Properties predicted by machine learning.

crystal  theory  remark  result
CdS0.6875Te0.3125/Al0.25Ga0.75Sb on InP(001)  ML-HSE06+SOC  this method failed a lab check  valence-band offset (CdS0.6875Te0.3125 minus Al0.25Ga0.75Sb) -1.26 eV
GaAs0.5P0.5/In0.5Ga0.5As heterojunction on GaSb(001)  ML-HSE06+SOC  this method failed a lab check  valence-band offset (GaAs0.5P0.5 minus In0.5Ga0.5As) 0.09 eV
Si0.1875Ge0.8125/In0.125Al0.125Ga0.75P on Si0.25Ge0.75(001)  ML-HSE06+SOC  this method failed a lab check  valence-band offset (Si0.1875Ge0.8125 minus In0.125Al0.125Ga0.75P) 0.82 eV
GaAs0.25Sb0.75/AlAs0.375Sb0.625 heterojunction on InP(001)  ML-HSE06+SOC  this method failed a lab check  valence-band offset (GaAs0.25Sb0.75 minus AlAs0.375Sb0.625) 0.56 eV